ML-r²SCAN+rVV10 gives I41md NbAs(001) on F-43m ZnSe(110) (remark: this method failed a lab check) a work of separation (WoS) of 2.21 J/m2.

ML-HSE06 with spin–orbit coupling predicts that the Si<sub>0.46875</sub>Ge<sub>0.53125</sub>/Si<sub>0.84375</sub>Ge<sub>0.15625</sub> heterojunction, (001) orientation, at the in-plane lattice constant of Ge (remark: this method failed a lab check) has a conduction band step from the first layer to the second layer of -0.34 eV.

ML-r²SCAN+rVV10 with HSE06 band edges gives P4/nmm Ba<sub>2</sub>OTe (001)/Pm-3m SrZrO<sub>3</sub> (110) a valence band step from the substrate to the film of 2.23 eV.

ML-r²SCAN gives HoScH4 [P4/mmm] a modulus of rigidity of 64 GPa.

ML-r²SCAN gives crystalline Ta3HfN4 on amorphous HfO2 with 2 O/nm² between them (remark: a learned potential made the glass) an unrelaxed W<sub>sep</sub> of 2.30 J/m2.

ML-r²SCAN+rVV10 predicts that Ta-ended CuAl2-structured Ta<sub>2</sub>B (001) with a Re (0001) overlayer (remark: this method failed a lab check) has an interfacial cleavage energy of 5.58 J/m2.

ML-r²SCAN predicts that a crystalline TaZr electrode on amorphous Al<sub>2</sub>O<sub>3</sub>, with 7 interfacial O atoms per nm² (remark: a learned potential made the glass) has an unrelaxed W<sub>sep</sub> of 2.25 J/m2.

ML-r²SCAN on a learned potential's paths predicts that Va<sub>Ta</sub> migration in Ta [#115] (path: the easiest) has a migration energy of 0.77 eV.

ML-TASK gives Sr7Al3Sb3C2O23 [C2/m] an estimated bandgap of 3.58 eV.

ML-r²SCAN gives a HfLu electrode on amorphous ZrO<sub>2</sub>, with 2 interfacial O atoms per nm² (remark: a learned potential made the glass; this method failed a lab check) an eWF of 3.52 eV.

ML-r²SCAN with HSE06 band edges predicts that Ti on Y's site in YF3 [Pnma] (in the growth that favours it most) (remark: further charges may be stable) has a formation energy (E<sub>F</sub> = E<sub>g</sub>/2) of 1.04 eV.

ML-r²SCAN gives the (La_Pt + Pt_La) defect complex in LaPt<sub>5</sub> [#191] (charge: 0) a formation energy of a pair of neighbouring anti-site defects of 5.07 eV.